formula, space group, case, theory, remark, result
amorphous Co41C38N21 at 2.745 g/cm³, -, -, ML-DFT-r2SCAN, a learned potential made the glass, static dielectric constant 15.0
CeBeB4 (cerium beryllium boride), P4/mmm, (105)-oriented surface, ML-DFT-r2SCAN, -, surface energy 2.01 J/m2
Ag4O5Te, C2/m, -, ML-DFT-r2SCAN, -, hole mass 2.01 m_e
hexagonal tungsten diselenide (0001) covered by monoclinic copper germanium selenide (010), -, -, ML-r²SCAN+rVV10, this method failed a lab check, work of separation 0.24 J/m²
Sr2Pd3AgSn4 intermetallic, P-4m2, (100)-oriented surface, ML-DFT-r2SCAN, -, work function 3.90 eV
O7TeZn8, Fm-3m, (100)-oriented surface, ML-DFT-r2SCAN, -, surface energy 0.48 J/m2
Fm-3m Al(100) on Pnma BaSi2O5(100), -, -, ML-r²SCAN+rVV10 with HSE06 band edges, this method failed a lab check, electron barrier 3.66 eV
amorphous Lu0.8Ti0.2O1.6 on monolayer MoS2, -, -, ML-r²SCAN with hybrid band edges, a learned potential made the glass; this method failed a lab check, electron barrier 2.90 eV
AlSeTe2Y, Cmc2_1, "(130)-oriented surface, from the bulk band edges", ML-DFT-HSE06, -, ionization energy 5.86 eV
Ag with Zn in solid solution (400 K), -, -, ML-DFT-r2SCAN, -, free energy of segregation to grain boundaries -0.13 eV
Ag2NiF4 (silver nickel fluoride), Pbam, absolute temperature 300 K, ML-r²SCAN+rVV10, -, isotopically pure lattice thermal conductivity 1.64 W/(m K)
TiSnO4 (titanium tin oxide), Cmmm, "neutral point defect V_{O}, under oxygen-rich conditions", ML-DFT-r2SCAN, -, defect formation energy 4.24 eV
"a-Ge–As–Se (16 at.% Ge, 21 at.% As and 63 at.% Se)", -, -, ML-r²SCAN+rVV10, a learned potential made the glass, formation energy -0.11 eV/atom
indium (101) on top of β-YF3-type yttrium fluoride (010), -, -, ML-r²SCAN+rVV10, this method failed a lab check, work of separation 0.27 J/m²
NbO10P3, P-4m2, (100)-oriented surface, ML-r²SCAN+rVV10, -, ionization energy 8.65 eV
Y12In4Bi2O27 (yttrium indium bismuth oxide), P2_1/c, "point defect Y_{i}, at the chemical potential limit most favorable to the defect", ML-r²SCAN with HSE06 band edges, further charges may be stable, formation energy with Fermi level in mid gap 4.62 eV
Al4BiSiTe3, C2/m, -, ML-DFT-HSE06, -, predicted band gap 1.17 eV
TiV2GaC2 (titanium vanadium gallium carbide), P6_3/mmc, (10-10)-oriented surface, ML-DFT-r2SCAN, -, surface energy 2.12 J/m2
SiGe/amorphous Si2Ga2O9 interface, -, -, ML-r²SCAN with hybrid band edges, a learned potential made the glass; this method failed a lab check, electron barrier 1.55 eV
Ni3Ge in contact with diamond (110), -, -, ML-DFT-r2SCAN, -, interface energy 3.96 J/m²
Au2Cs(H2P2O7)2·2H2O, P-1, "neutral point defect V_{H}, under hydrogen-rich conditions", ML-DFT-r2SCAN, -, defect formation energy 1.97 eV
GaSb0.8125As0.1875/Al0.8125In0.1875As heterostructure on a (001) In0.875Al0.125As substrate, -, -, ML-HSE06+SOC, this method failed a lab check, electron barrier from the first layer into the second 0.16 eV
manganese arsenide in contact with zinc oxide (0001), -, -, ML-r²SCAN with HSE06 band edges, this method failed a lab check, electron barrier 0.05 eV
Mg7Zn6F26 (magnesium zinc fluoride), Im-3m, "(110)-oriented surface, from the bulk band edges", ML-DFT-HSE06, -, ionization energy 10.46 eV